Formula, Symmetry, Theory, Remark, Highest zone-center phonon [cm⁻¹]
InAl3S6, P3121, ML-DFT (r2SCAN), without LO-TO splitting, 520
TaNbAl2O8, P1, ML-DFT (r2SCAN), without LO-TO splitting, 890
Ca2VWO6, C2/m, ML-r²SCAN+U, without LO-TO splitting, 769
SnGa3Se4, P63mc, ML-r²SCAN+rVV10, without LO-TO splitting, 301
SrZn(SeO4)2, R-3, ML-DFT (r2SCAN), without LO-TO splitting, 898
Ba35CdO36, P3m1, ML-r²SCAN0, without LO-TO splitting, 468
Ag3VS4, Pmn21, ML-DFT (r2SCAN), without LO-TO splitting, 440
V2ZnCuGeO9, P-1, ML-DFT (r2SCAN), without LO-TO splitting, 943
Zn2GeSiP4, I-4, ML-DFT (r2SCAN), without LO-TO splitting, 472
CaY2Se4, I-42d, ML-r²SCAN+rVV10, without LO-TO splitting, 215
H2BeSiO4, P21/c, ML-DFT (r2SCAN), without LO-TO splitting, 3340
RbEuF3, R-3c, ML-DFT (r2SCAN), without LO-TO splitting, 394
Li3SnB5O10, P-1, ML-r²SCAN+U, without LO-TO splitting, 1492
La6Bi4Mo5O30, C2/c, ML-DFT (r2SCAN), without LO-TO splitting, 906
CsMnTlTeN3O10, C2221, ML-DFT (r2SCAN), without LO-TO splitting, 1389
Sr2FeRuO6, Fm-3m, ML-DFT (r2SCAN), without LO-TO splitting, 773
TiAuIn, F-43m, ML-DFT (r2SCAN), without LO-TO splitting, 200
AgPtAsN6, P-31c, ML-DFT (r2SCAN), without LO-TO splitting, 1367
Ni2Be3B, P63/mmc, ML-DFT (r2SCAN), without LO-TO splitting, 838
BeAc2O4, Pnma, ML-r²SCAN+U, without LO-TO splitting, 897
Mn2TlC, P63/mmc, ML-DFT (r2SCAN), without LO-TO splitting, 623
Li8Ta2O9, P-1, ML-r²SCANh, without LO-TO splitting, 857
SiTe, Cmc21, ML-r²SCANh, without LO-TO splitting, 484
K2Pa6BeTlBr15, C2, ML-DFT (r2SCAN), without LO-TO splitting, 358
Sm2O2(CN2), P-3m1, ML-hybrid DFT (HSE06), without LO-TO splitting, 2145
bismuth indate, Pnma, ML-DFT (r2SCAN), without LO-TO splitting, 590
Zn2I5Cl, Pmma, ML-r²SCANh, without LO-TO splitting, 270
FeAl(BO3)2, C2, ML-r²SCAN+U, without LO-TO splitting, 1340
HoBi2O4Cl, P4/mmm, ML-DFT (r2SCAN), without LO-TO splitting, 548
LiLaGaNbN4, P31, ML-DFT (r2SCAN), without LO-TO splitting, 842
SbS2, Fmm2, ML-r²SCAN+U+rVV10, without LO-TO splitting, 430
Pd5Sn7, P2, ML-DFT (r2SCAN), without LO-TO splitting, 188